monoclinic PbAlTe$_{2}$ [Pm, no. 6] / ML-r2SCAN+rVV10 / compression modulus: 25.4 GPa
triclinic SnBiVO$_{5}$ [P$\bar{1}$, no. 2] / ML-DFT-r2SCAN / static relative permittivity: 23.1
a-Te-Nb-O (cation ratio Te:Nb = 86:14) / ML-r2SCAN+rVV10 (remark: a learned potential made the glass) / density: 5.46 g/cm^3
rhombohedral RbHoO$_{2}$ (10$\bar{1}$1) covered by cubic SrTiO$_{3}$ (100), lattice match 3 / ML-r2SCAN+rVV10 with HSE06 band edges (remark: 4f levels left out) / VBO (SrTiO$_{3}$ relative to RbHoO$_{2}$): 0.55 eV
cubic LiZrIrGe [F$\bar{4}$3m, no. 216], (100)-oriented surface, from the bulk band edges / ML-DFT-HSE06 / valence band maximum below the vacuum level: 3.79 eV
bilayer GeSb2S4 / ML-r2SCAN+rVV10 (remark: this method failed a lab check) / work of separation W$_{sep}$: 0.304 J/m^2
a-Si$_{23}$La$_{9.9}$Sc$_{3.7}$O$_{57.8}$N$_{5.7}$ / ML-DFT-r2SCAN (remark: a learned potential made the glass) / estimated band gap (tail states included): 3.84 eV
orthorhombic LaMgAl [Immm, no. 71] / ML-DFT-r2SCAN / modulus of rigidity (G): 35.1 GPa
a-(Al$_{0.57}$Ga$_{0.43}$)$_{2}$O$_{3}$ / ML-DFT-r2SCAN (remark: a learned potential made the glass) / low-frequency dielectric constant: 9.8
triclinic Li$_{2}$ZnSnTe$_{3}$Se [P1, no. 1] / ML-DFT-r2SCAN / modulus of rigidity (G): 13.5 GPa
fcc copper, Si at infinite dilution / ML-DFT-r2SCAN / enthalpy of dissolution of the solute from its elemental form: -0.22 eV
cubic Ti$_{6}$Rh$_{7}$Ga$_{16}$ [Fm$\bar{3}$m, no. 225] / ML-DFT-r2SCAN / intrinsic resistivity at 300 K: 154 uOhm cm
ErPt$_{3}$/α-Ga$_{2}$O$_{3}$ (11$\bar{2}$0) contact / ML-r2SCAN with HSE06 band edges (remark: this method failed a lab check; 4f levels left out) / n-type Schottky barrier: 0.82 eV
tetragonal Y$_{2}$Ni$_{2}$Pt$_{5}$Zn [P4/mbm, no. 127] / ML-DFT-r2SCAN / estimated E$_{g}$: 0.00 eV
Nb [Pm-3n], dilute Si solute / ML-DFT-r2SCAN / enthalpy of dissolution of the solute from its elemental form: -1.31 eV
orthorhombic K$_{2}$PbGe$_{2}$O$_{6}$ [C222$_{1}$, no. 20] / ML-DFT-r2SCAN / m$_{e}$*: 1.05 m_e
trigonal Ra$_{12}$Zr$_{11}$Sn$_{3}$Bi$_{3}$Sb$_{5}$ [P3m1, no. 156] / ML-DFT-r2SCAN / modulus of rigidity (G): 21.6 GPa
orthorhombic SiPO$_{4}$ [Pnma, no. 62] / ML-DFT-HSE06 / high-frequency dielectric constant ε$_{∞}$: 2.54
tetragonal CoZn$_{3}$ [I4/mmm, no. 139] / ML-DFT-r2SCAN / formation energy: -0.02 eV atom⁻¹
tetragonal Ga (gallium) [I4/mmm, no. 139], S at infinite dilution / ML-DFT-r2SCAN / enthalpy of dissolution of the solute from its elemental form: 0.49 eV
junction between CdSe and In$_{0.25}$Ga$_{0.75}$As$_{0.5625}$Sb$_{0.4375}$, (001) orientation, at the in-plane lattice constant of GaAs$_{0.3125}$Sb$_{0.6875}$ / ML-HSE06 + SOC (remark: this method failed a lab check) / CBO (In$_{0.25}$Ga$_{0.75}$As$_{0.5625}$Sb$_{0.4375}$ relative to CdSe): 0.26 eV
Sc2Zn3CoGe3Rh3 [Pmmm] / ML-r2SCAN+rVV10 / compression modulus: 145 GPa
cubic ZnGa$_{2}$O$_{4}$ (110) deposited on trigonal La$_{2}$O$_{3}$ (0001), lattice match 2 / ML-r2SCAN+rVV10 (remark: this method failed a lab check) / W$_{sep}$: 1.60 J/m^2
InBi/ZnTe (001) contact / ML-DFT-r2SCAN / interfacial energy: 0.29 J/m^2
amorphous La47Si41Ta12 oxynitride with 20% N / an ML model of a learned potential / density: 5.34 g/cm^3
C7H5F2NO [P21] / ML-DFT-HSE06 / estimated E$_{g}$: 4.54 eV
hexagonal Ho (10$\bar{1}$0) deposited on cubic PrHg (110) / ML-r2SCAN+rVV10 (remark: this method failed a lab check) / W$_{sep}$: 2.03 J/m^2
monoclinic Sr$_{21}$MgBe$_{3}$Po$_{14}$Se$_{11}$ [P2/c, no. 13], at 300 K / ML-r2SCAN+rVV10 / κ$_{L}$ (isotopically pure): 1.69 W m⁻¹ K⁻¹
InSe (0001) [P6$_{3}$/mmc] contacted by hexagonal Sr (10$\bar{1}$1) / ML-r2SCAN+rVV10 with HSE06 band edges (remark: this method failed a lab check) / n-type Schottky barrier: 0.62 eV
orthorhombic CaPtInSn [Amm2, no. 38] / ML-DFT-r2SCAN / estimated E$_{g}$: 0.00 eV
a-Se-Si-As (32 at.% Si and 26 at.% As, balance Se) / ML-r2SCAN+rVV10 (remark: a learned potential made the glass) / E: 21.1 GPa
Fm-3m Ag(100) on F-43m TiCoSb(110) / ML-r2SCAN+rVV10 with HSE06 band edges (remark: this method failed a lab check) / n-type Schottky barrier: 0.74 eV